Estimates, from a fitted model

# ML-estimated highest phonon frequency [meV]
LiCs$_2$CaC$_6$N$_6$ (P2$_1$/c): 256
In$_{0.94}$Ga$_{0.06}$Se: 29.8
CuSe2I: 27.0
AgV(GeO$_3$)$_2$: 111
ZnMnH$_9$: 276
Li$_2$TcBr$_6$: 40.3
SrP6: 66.2
SrHf(FeO$_3$)$_2$: 91.1
Mn$_2$PBrO$_4$: 123
Na$_3$BSe$_3$: 106
Be$_{0.76}$Cu$_{0.24}$Al$_{1.9917}$Cr$_{0.0067}$Fe$_{0.0016}$O$_4$: 120
ZnBi2O4: 77.9
BaEr2Si2O7F2: 124
Tl2PdF6: 68.7
K$_2$TeN$_2$: 147
Al3Si2Te6 (P-31c): 65.0